# Values estimated by a neural network for real and hypothetical materials

Q: What does ML-HSE06 give for Mg8(NH2)3(OH)2F11 (space group Pm)?
A: The formation energy is -2.39 eV per atom.

Q: What does ML-r²SCAN give for Hf₅Si₄ (space group No. 62)?
A: The formation energy is -0.84 eV per atom.